Estimates for ideal, clean interfaces

Q: What does estimated r2SCAN+rVV10 give for I4/m Ti5Te4(110) on P63/mmc GaS(0001) (remark: this method failed a lab check: work of separation)?
A: The work of separation is 0.28 J/m².

Task: estimate the estimated r2SCAN+rVV10 result for Ca(001) bonded to TaC(110) (rock salt structure) (remark: this method has passed no lab check, and failed one on pairs that react).
Answer: work of separation 3.08 J/m²

Q: What does estimated r2SCAN+rVV10 give for Fm-3m Ag(100) on R-3m NaN3(11-20) (remark: this method failed a lab check: work of separation)?
A: The work of separation is 0.45 J/m².

Task: estimate the estimated r2SCAN+rVV10 result for Im-3m Mo(110) on Pnma SrSnO3(001) (remark: this method failed a lab check: work of separation).
Answer: work of separation 3.11 J/m²

Task: estimate the estimated r2SCAN+rVV10 result for Fm-3m KF(100) on I-4 Cu2ZnGeTe4(001).
Answer: work of separation 0.41 J/m²

Task: estimate the estimated r2SCAN+rVV10 result for Fm-3m Co2MnSn(100) on Fdd2 Ba3P4(100) (remark: this method failed a lab check: work of separation).
Answer: work of separation 2.53 J/m²

Task: estimate the estimated r2SCAN+rVV10 result for P6/mmm VB2(10-12) on I4/mcm Hf2Ge(211).
Answer: work of separation 4.21 J/m²

Q: What does estimated r2SCAN+rVV10 give for Fd-3m NdMg2(100) on P4/mmm FePt(001)?
A: The work of separation is 3.71 J/m².

Task: estimate the estimated r2SCAN+rVV10 result for R-3m MoB2(10-11) on Fm-3m CaSe(100) (remark: this method failed a lab check: work of separation).
Answer: work of separation 1.16 J/m²

Q: What does estimated r2SCAN+rVV10 give for Fm-3m ZrN(100) on I4/mmm Ba2ZnN2(101) (remark: this method failed a lab check: work of separation)?
A: The work of separation is 1.12 J/m².

Q: What does estimated r2SCAN+rVV10 give for I41/amd CaCrO4(110) on I41/amd TbVO4(110)?
A: The work of separation is 1.06 J/m².

Q: What does estimated r2SCAN+rVV10 give for I4mm BaSrTi2O6(110) [perovskite (100)] on Pnnm In4Se3(010)?
A: The work of separation is 0.39 J/m².

Task: estimate the estimated r2SCAN+rVV10 result for Pm-3m Sr3SnO(100) on P-6m2 MoP(10-10).
Answer: work of separation 2.19 J/m²

Q: What does estimated r2SCAN+rVV10 give for R-3m PtCoO2(0001) on P42/nmc ZrO2(101) (remark: this method failed a lab check: work of separation)?
A: The work of separation is 2.69 J/m².

Q: What does estimated r2SCAN+rVV10 give for R32 Ni3Se2(10-11) on Fddd SrN6(001) (remark: this method failed a lab check: work of separation)?
A: The work of separation is 0.49 J/m².

Q: What does estimated r2SCAN+rVV10 give for Pm-3m ScPt3(111) on P63mc BeO(0001)A (remark: this method failed a lab check: work of separation)?
A: The work of separation is 2.41 J/m².